Calculated results with some random noise added

Formula  Space group  System  Functional  (+1/0) charge transition level above the VBM [eV]
C (carbon)  Fd-3m  silicon–tin defect pair (Si_C–Sn_C)  approximate HSE  1.83